# A fitted model's guesses for possibly hypothetical materials

PtGe2/Ga2AsP(110) contact by ML-r2SCAN with HSE06 band edges (remark: this method failed a lab check) -> electron Schottky barrier 1.28 eV